monoclinic FeNiB6W6C [C2/m, monoclinic] was studied in ML-r²SCAN, where its bulk modulus equals 336 GPa.